Predictions of a model fitted to DFT for known or invented materials (not first-principles results).

interface of AgSbO₃ with BiGaO₃, (001) orientation, at the in-plane lattice constant of La₀.₅Bi₀.₅GaO₃ by an ML model of a dielectric-dependent hybrid + spin-orbit coupling (remark: this method failed a lab check) → conduction band step from AgSbO₃ to BiGaO₃ 2.5 eV
CaHg₂O₃ in P6₃/mcm by ML-r²SCAN (remark: without LO-TO splitting) → ω_max(Γ) 625 cm^-1
La2Cu8Sn5Pt7 in C2/m by ML-r²SCAN → heat of formation -0.5 eV/atom
(001) CaHfN₂ surface in P4₃2₁2, from the bulk band edges by ML-HSE → ionization potential 3.9 eV
ScPt(110)/BeS(100) contact by ML-r²SCAN+rVV10 with HSE06 band edges (remark: this method failed a lab check) → electron barrier height 1.5 eV
interface of InAs₁₋ₓPₓ (x = 0.5625) with Hg₀.₆₂₅Zn₀.₁₈₇₅Mg₀.₁₈₇₅S, (001) orientation, at the in-plane lattice constant of InP by ML-HSE06 + spin-orbit coupling (remark: this method failed a lab check) → valence band step from Hg₀.₆₂₅Zn₀.₁₈₇₅Mg₀.₁₈₇₅S to InAs₀.₄₃₇₅P₀.₅₆₂₅ 0.7 eV
MgSe in P63mc, interstitial Se by ML-HSE (remark: further charges may be stable) → (+/0) charge transition level above the VBM 0.6 eV
amorphous Co54P25Ti21 by ML-r²SCAN (remark: a learned potential made the glass) → volumetric mass density 6.9 g/cm³
SrCr₂Sb₂O₇ in P1̄ by ML-DD-r²SCANH with spin-orbit coupling → predicted electronic band gap 3.6 eV
K₂Tl₃Ga₅Te₁₀ in C2/c, neutral Te vacancy, Te-rich by ML-r²SCAN+rVV10 → formation energy E_f 1.8 eV
BiAl0.25Lu0.75O3/PbHf0.5Ti0.5O3 heterojunction (substrate: SrSnO3(001)) by an ML model of a dielectric-dependent hybrid + spin-orbit coupling (remark: this method failed a lab check) → valence band step from PbHf₀.₅Ti₀.₅O₃ to BiAl₀.₂₅Lu₀.₇₅O₃ 0.0 eV
Mg₄Cu₂Zn in R3̄m by ML-r²SCAN → shear modulus of elasticity 30 GPa